| Crystal | Symmetry | Method | P-wave velocity V_P [km/s] |
|---|---|---|---|
| In2ZnSiAs4 | I-4 | ML-r²SCAN | 4.68 |
| PtCo4Ir | F-43m | ML-r²SCAN | 5.16 |
| TiVMo4 | P4/mmm | ML-r²SCAN | 6.30 |
| DyMn3Co2 | Cmmm | ML-r²SCAN | 4.66 |
| BaMgGa2 | Cm | ML-r2SCAN+rVV10 | 3.89 |
| YCuSe2 | C2/m | ML-r²SCAN | 4.18 |
| MgCo6Si2B8As10 | P-6m2 | ML-r²SCAN | 6.89 |
| LaRhCaAl5 | Imm2 | ML-r²SCAN | 5.58 |
| La3V12Co4Re3 | C2/c | ML-r²SCAN | 4.72 |
| CsRb2Ce3V3O15 | R-3 | ML-r²SCAN | 4.28 |
| VAsSe | Pnma | ML-r²SCAN | 5.18 |
| SrLa7Cu6Sn12Pt9 | P-4m2 | ML-r²SCAN | 3.84 |
| Sc16Te3C3SeS9 | P6_3/mmc | ML-r²SCAN | 6.67 |
| TiAgP2Se6 | P-31c | ML-r2SCAN+rVV10 | 3.12 |
| EuNi2In3 | Cmcm | ML-r²SCAN | 3.85 |
| Ba3CaCuPt3 | R-3m | ML-r2SCAN+rVV10 | 2.58 |